Neural-network predictions for known or invented materials (not calculations)

[ML-HSE06] S3 Yb2(111) surface (space group Ia-3, no. 206), from the bulk band edges: VBM depth below vacuum = 6.6 eV
[ML-HSE06] Be1 Ca3 S2 Se2(110) surface (space group P4/mmm, no. 123), from the bulk band edges: VBM depth below vacuum = 5.1 eV
[ML-HSE06] O4 Sb1 Tl1(110) surface (space group P2/c, no. 13), from the bulk band edges: VBM depth below vacuum = 8.6 eV
[ML-HSE06] Ca1 Fe1 O3(100) surface (space group P-1, no. 2), from the bulk band edges: VBM depth below vacuum = 6.6 eV
[ML-HSE06] As4 Ca3 Cu2 Zn2(01-13) surface (space group P-3m1, no. 164), from the bulk band edges: VBM depth below vacuum = 3.4 eV
[ML-r²SCAN+rVV10] Ba3 Ca21 Mg2 Sb2 Te23(101) surface (space group Cmmm, no. 65), from the bulk band edges: VBM depth below vacuum = 4.1 eV
[ML-HSE06] Au1 I3 Rb1(101) surface (space group I4/mmm, no. 139), from the bulk band edges: VBM depth below vacuum = 6.0 eV
[ML-HSE06] Ag2FeScS4 (space group I-42m), (101) surface, from the bulk band edges: VBM depth below vacuum = 6.8 eV